These calculated values have been blurred a little, so none is exact

[approximate HSE06] HfZrO₄ (Pc), Mg(Hf)–Ti(Hf), alloy in an ordered configuration: transition level above valence band (-3/-4) = 5.53 eV
[approximate HSE06] monoclinic ZrO2 (P21/c), Nb on Zr's site next to Sc on Zr's site: transition level above valence band (0/-1) = 3.65 eV
[approximate HSE06] wurtzite AlN (P63mc), Hf on Al's site next to Sc on Al's site: transition level above valence band (+1/0) = 4.42 eV
[approximate HSE06] A-type La₂O₃, V(La)–Hᵢ (remark: the host may rearrange around v_La–H_i(0)): transition level above valence band (0/-2) = 1.11 eV
[approximate HSE06] HfO₂ (Pca2₁), Ti(Hf)–Y(Hf): transition level above valence band (0/-1) = 0.97 eV
[approximate HSE06] corundum (Al₂O₃), Zr(Al)–Hᵢ: transition level above valence band (-1/-2) = 8.34 eV
[approximate HSE06] α-GaN, As(N)–Be(Ga) (remark: As_N–Be_Ga(+4) can rearrange into a lower defect; As_N–Be_Ga(+4) has rearranged away from the named sites; As_N–Be_Ga(+4) may not be converged; As_N–Be_Ga can rearrange into a lower defect): transition level above valence band (+4/+2) = 0.01 eV
[approximate HSE06] sphalerite ZnTe, N(Te)–V(Te) (remark: the host may rearrange around N_Te–v_Te(-1); N_Te–v_Te can rearrange into a lower defect): transition level above valence band (+1/-1) = 1.24 eV
[approximate HSE06] α-quartz GeO2 (P3121), F on O's site next to interstitial H: transition level above valence band (+2/0) = 3.32 eV
[approximate HSE06] α-quartz SiO₂, S(O)–S(O): transition level above valence band (+2/+1) = 1.44 eV
[approximate HSE06] monoclinic Ga₂O₃, Cl(O)–Li(Ga) (remark: the host may rearrange around Cl_O–Li_Ga(+2)): transition level above valence band (+2/+1) = 0.51 eV
[approximate HSE06] diamond cubic Si (Fd-3m), Bi(Si)–Siᵢ: transition level above valence band (+1/0) = 0.22 eV